Machine-learning estimates, not calculations

According to ML-predicted r2SCAN+rVV10, the orthorhombic perovskite-type NaTaO₃(010)–Ta(110) interface (remark: this method failed a lab check: a work of adhesion's change between two substrates) has a work of separation (WoS) of 1.32 J m-2. According to ML-predicted r2SCAN+rVV10, Fdd2 Y3Ge5(001) on Pm-3m TbHg(100) has a work of interfacial separation of 2.46 J m-2.